# Values estimated by a neural network for materials that may not exist

According to ML-r²SCAN+rVV10, Fm-3m Pt(111) on Cmce P(010) has a minimum distance across the interface d_min of 2.2 Å. At the ML-r²SCAN+rVV10 level, P4/mmm CoPt(001) on P4/nmm LaSF(001) shows a minimum distance across the interface d_min of 2.4 Å. At the ML-r²SCAN+rVV10 level, MgPd(110) deposited on FeSi(110) shows a minimum distance across the interface d_min of 2.4 Å. According to ML-r²SCAN+rVV10, SiC2N4(110) deposited on Bi12SiO20(100) has a minimum distance across the interface d_min of 1.7 Å. According to ML-r²SCAN+rVV10, Pm-3m VRh3(100) on Pm-3m CsBr(110) has a minimum distance across the interface d_min of 2.6 Å. According to ML-r²SCAN+rVV10, orthorhombic CsPbBr3(010) deposited on BaSnO3(100), fit 2 has a minimum distance across the interface d_min of 2.5 Å. At the ML-r²SCAN+rVV10 level, α-W(110) deposited on MgMoN2(0001) shows a minimum distance across the interface d_min of 2.7 Å. According to ML-r²SCAN+rVV10, R-3c GaF3(01-12) on P41212 SiO2(100) has a minimum distance across the interface d_min of 1.6 Å. At the ML-r²SCAN+rVV10 level, BiSe2(100) deposited on Er2O2Se(0001), fit 3 shows a minimum distance across the interface d_min of 2.3 Å. At the ML-r²SCAN+rVV10 level, P213 FeSi(110) on P63/mmc Ru(0001) shows a minimum distance across the interface d_min of 2.3 Å. According to ML-r²SCAN+rVV10, Rh2P(110) deposited on CaWO4(001) has a minimum distance across the interface d_min of 2.2 Å. According to ML-r²SCAN+rVV10, WB(001) deposited on TiS2(0001) has a minimum distance across the interface d_min of 2.3 Å. According to ML-r²SCAN+rVV10, Ni3B(001) deposited on Li2CN2(101) has a minimum distance across the interface d_min of 1.8 Å. At the ML-r²SCAN+rVV10 level, Cmc21 Bi2SiO5(100) on Fm-3m CaO(100) shows a minimum distance across the interface d_min of 2.2 Å. According to ML-r²SCAN+rVV10, WSe2(0001) deposited on AgBr(110), fit 2 has a minimum distance across the interface d_min of 3.3 Å. According to ML-r²SCAN+rVV10, P63/mmc GaS(0001) on F-43m InP(111)B has a minimum distance across the interface d_min of 2.9 Å. At the ML-r²SCAN+rVV10 level, CaMoO4(001) deposited on hexagonal CdS(11-20) shows a minimum distance across the interface d_min of 2.4 Å. According to ML-r²SCAN+rVV10, RuB2(110) deposited on MgAl2C2(0001), fit 2 has a minimum distance across the interface d_min of 1.7 Å. According to ML-r²SCAN+rVV10, Fm-3m Na2Se(111) on Fd-3m HfMo2(110) has a minimum distance across the interface d_min of 2.7 Å. According to ML-r²SCAN+rVV10, TiC(100) deposited on ZnSe(110) has a minimum distance across the interface d_min of 2.1 Å. At the ML-r²SCAN+rVV10 level, Fm-3m K2O(111) on I4/mmm Bi2O2Se(101) shows a minimum distance across the interface d_min of 2.2 Å. At the ML-r²SCAN+rVV10 level, t-ZrO2(100) deposited on NbPd3(001), fit 2 shows a minimum distance across the interface d_min of 2.0 Å. According to ML-r²SCAN+rVV10, SrAs(10-10) deposited on Ta2O5(100) has a minimum distance across the interface d_min of 2.4 Å. At the ML-r²SCAN+rVV10 level, TiN(100) deposited on SrGa2Te4(110), fit 2 shows a minimum distance across the interface d_min of 2.7 Å.